Predictions of a model fitted to DFT for real and hypothetical materials:

formula & space group & functional & electronic contribution to the dielectric constant from r2SCAN \\
\hline
CaNb2O21As6 & C2/m, monoclinic & ML-r²SCAN & 3.45 \\